Neural-network predictions for materials that may not exist.

ML-r2SCAN+rVV10 run on orthorhombic FeAl3Si2(001) on a rhombohedral BaTiO3(11-20) substrate (remark: this method failed a lab check) finished: work of separation (WoS) = 1.94 J/m^2
ML-DFT (r2SCAN) run on Mo3P–AlGaSb2(110) interface finished: γ_int = 1.10 J/m^2
ML-DFT (r2SCAN) run on Ta2BAs in P63/mmc finished: plasma frequency = 3.27 eV
ML-r2SCAN with HSE06 band edges run on RuGa–diamond(111) interface (remark: this method failed a lab check) finished: Schottky barrier to the conduction band = 4.34 eV
ML-HSE06 with spin–orbit coupling run on GaAs0.6875P0.3125/In0.3125Ga0.6875P heterojunction, pseudomorphic on AlAs0.875Sb0.125(001) (remark: this method failed a lab check) finished: CBM of In0.3125Ga0.6875P relative to GaAs0.6875P0.3125 = 0.12 eV
ML-hybrid DFT (HSE06) run on FeAs4 in C2221, Te atom occupying an As lattice site (TeAs) (remark: further charges may be stable) finished: charge-state transition level (1-/0) referenced to the VBM = 1.45 eV
ML-DFT (r2SCAN) run on Ho2GeO4Se in Cmc21, 300 K finished: lattice thermal conductivity κ_pure of isotopically pure material = 3.6 W/(m K)
ML-r2SCAN and r2SCAN+rVV10 run on ordered Hg0.25Zn0.75S in Pmn21 finished: clamped-ion dielectric permittivity ε(∞) = 6.01
ML-DFT (r2SCAN) run on K3TaNb2B6O18 in Pmn21 (remark: without LO-TO splitting) finished: top zone-centre optical mode = 1510 cm⁻¹
ML-r2SCAN+rVV10 run on YNp2Tl6In3I18 in R3 finished: CBM effective mass = 11.2 m₀
ML-DFT (r2SCAN) run on MgFe2Zn10 in Cmcm finished: K0 = 93 GPa
ML-HSE06 with spin–orbit coupling run on In0.9375Ga0.0625As0.9375Sb0.0625/AlP heterojunction, pseudomorphic on GaP(001) (remark: this method failed a lab check) finished: VBM of In0.9375Ga0.0625As0.9375Sb0.0625 relative to AlP = 1.67 eV
ML-hybrid DFT (HSE06) run on Cs4Zr3Te16 in C2/c finished: predicted bandgap energy = 1.40 eV
ML-DD-RSH-CAM run on Bi3SbO7 in P-1, Sn atom occupying a Sb lattice site (SnSb) (remark: further charges may be stable) finished: charge-state transition level (1-/0) referenced to the VBM = 0.85 eV
ML-r2SCAN+rVV10 with HSE06 band edges run on orthorhombic Si2N2O(010)/trigonal HfS2(0001) heterointerface finished: VBM of Si2N2O relative to HfS2 = -0.17 eV
ML-r2SCAN+rVV10 run on Si-terminated Ti3SiC2(0001) with a Pd(001) overlayer (remark: this method failed a lab check) finished: interfacial cleavage energy = 4.73 J/m^2